Approximate values from a learned model for real and hypothetical materials (not calculations)

[ML-r²SCAN, from the Fermi surface] Fe4MoW3N8 (P4/mmm): ⟨ħω_p⟩ = 3.47 eV
[ML-r²SCAN+rVV10] orthorhombic Ca7Bi3O2 (Cmmm): Drude plasma energy ħΩ_p = 2.15 eV
[ML-r²SCAN] tetragonal ZnTi4Sn6 (I-42m): Drude plasma energy ħΩ_p = 2.08 eV
[ML-r²SCAN] monoclinic CaSc4Bi3Sb3 (Cc): Drude plasma energy ħΩ_p = 2.50 eV
[ML-r²SCAN] tetragonal ZrRh4Mg2Al (P4/mmm): Drude plasma energy ħΩ_p = 4.10 eV
[ML-r²SCAN] tetragonal ZrRhIn2 (I4/mmm): Drude plasma energy ħΩ_p = 4.06 eV
[ML-r²SCAN] Cr3O2Zn (P4mm): Drude plasma energy ħΩ_p = 2.38 eV
[ML-r²SCAN] trigonal HfAl5Ag9Pd8 (P-31m): Drude plasma energy ħΩ_p = 4.77 eV
[ML-r²SCAN] tetragonal La2Fe4Ga3In (P-4m2): Drude plasma energy ħΩ_p = 1.97 eV
[ML-r²SCAN] orthorhombic Sr2Au3Sb (Pmm2): Drude plasma energy ħΩ_p = 3.99 eV
[ML-r²SCAN] CrTaP (I4/mmm): Drude plasma energy ħΩ_p = 3.17 eV
[ML-r²SCAN] Sc3SnZn12 (P4/mmm): Drude plasma energy ħΩ_p = 5.19 eV
[ML-r²SCAN] Ni2InSn2Sb (Pmm2): Drude plasma energy ħΩ_p = 5.35 eV
[ML-r²SCAN] tetragonal Cr3Co2Si4NiMo2 (P4/nmm): Drude plasma energy ħΩ_p = 2.01 eV
[ML-r²SCAN] tetragonal ZrRe4Ge2 (P42/mnm): Drude plasma energy ħΩ_p = 3.18 eV
[ML-r²SCAN] orthorhombic SrNiSn6 (Amm2): Drude plasma energy ħΩ_p = 4.66 eV
[ML-r²SCAN] orthorhombic Mo2Co3Ir3 (Amm2): Drude plasma energy ħΩ_p = 2.84 eV
[ML-r²SCAN, from the Fermi surface] orthorhombic WRu (Cmmm): ⟨ħω_p⟩ = 6.11 eV
[ML-r²SCAN] hexagonal Zr2Fe3Si (P63/mmc): Drude plasma energy ħΩ_p = 2.70 eV
[ML-r²SCAN] tetragonal Rh4Zr5 (I4/mmm): Drude plasma energy ħΩ_p = 3.54 eV
[ML-r²SCAN] Cu5Zn2Ge (I4/mmm): Drude plasma energy ħΩ_p = 7.96 eV
[ML-r²SCAN] tetragonal Mg2HfAl5 (I4/mmm): Drude plasma energy ħΩ_p = 5.31 eV
[ML-r²SCAN] hexagonal NaGaSi (P-6m2): Drude plasma energy ħΩ_p = 3.16 eV
[ML-r²SCAN] W3B2C2 (P63/mmc): Drude plasma energy ħΩ_p = 3.82 eV
[ML-r²SCAN] orthorhombic HfZr8TaGa2Sb2 (Immm): Drude plasma energy ħΩ_p = 2.59 eV
[ML-r²SCAN] tetragonal Sr2RuCu3Ge4 (P-4m2): Drude plasma energy ħΩ_p = 4.27 eV
[ML-r²SCAN] trigonal Zr2N (P-3m1): Drude plasma energy ħΩ_p = 3.64 eV
[ML-r²SCAN, from the Fermi surface] orthorhombic InCu3Ga2 (Cmmm): ⟨ħω_p⟩ = 7.71 eV
[ML-r²SCAN] Rh3IrGa4 (P4/mmm): Drude plasma energy ħΩ_p = 4.75 eV
[ML-r²SCAN, from the Fermi surface] tetragonal GdNiSb2 (P4/nmm): ⟨ħω_p⟩ = 3.78 eV
[ML-r²SCAN] orthorhombic NbCo2O3 (Cmmm): Drude plasma energy ħΩ_p = 2.35 eV
[ML-r²SCAN] hexagonal ScTc2 (P63/mmc): Drude plasma energy ħΩ_p = 4.07 eV